Surrogate-model predictions

{"formula": "Al2O3", "sg": "R-3c", "case": "Co atom at an interstitial site in the +2 charge state, corundum", "xc": "surrogate HSE06", "migration barrier [eV]": 3.07}
{"formula": "wurtzite AlN", "case": "Cd_Al with a neighbouring V_Al carrying total charge -4", "xc": "ML-estimated r2SCAN", "energy barrier for diffusion (excluding formation) [eV]": 2.4}
{"formula": "wurtzite GaN", "case": "one Zr atom in place of a host Ga atom adjacent to Li at a site normally held by Ga", "xc": "ML-predicted HSE06", "fixed-charge binding energy (q = +1) [eV]": 0.28}
{"formula": "hexagonal La2O3", "case": "La on O's site next to interstitial Cr", "xc": "estimated HSE06", "remark": "shallow levels aren't counted", "depth of the 0/-1 level below the CBM [eV]": 1.4}